Surrogate-model predictions

anti-ThCr2Si2-type Gd2BiO2(101)/hexagonal YGa2(0001) stack
functional: ML-estimated r²SCAN+rVV10
interface separation energy: 2.22 J m-2